Learned estimates of DFT results for real and hypothetical materials (not simulated directly):

ML-DFT-r2SCAN run on Al2O3/crystalline Hf3TiN4 interface (remark: a learned potential made the glass) finished: rigid work of separation = 1.07 J/m^2
ML-DFT-r2SCAN run on ZrO2/BaRu interface, with 7 O/nm² at the interface (remark: a learned potential made the glass) finished: rigid work of separation = 2.70 J/m^2
ML-DFT-r2SCAN run on HfO2/Ca3Pt interface (remark: a learned potential made the glass) finished: rigid work of separation = 2.56 J/m^2
ML-DFT-r2SCAN run on Ta3Y on amorphous Al2O3 (remark: a learned potential made the glass) finished: rigid work of separation = 3.16 J/m^2
ML-DFT-r2SCAN run on Al2O3/crystalline Ta3NbZn4 interface, with 4.5 O/nm² at the interface (remark: a learned potential made the glass) finished: rigid work of separation = 2.50 J/m^2
ML-DFT-r2SCAN run on Au3Mg on amorphous ZrO2 (remark: a learned potential made the glass) finished: rigid work of separation = 1.50 J/m^2
ML-DFT-r2SCAN run on Al2O3/crystalline Al3TaN4 interface (remark: a learned potential made the glass) finished: rigid work of separation = 2.32 J/m^2
ML-DFT-r2SCAN run on SiO2/CoSi interface (remark: a learned potential made the glass) finished: rigid work of separation = 0.31 J/m^2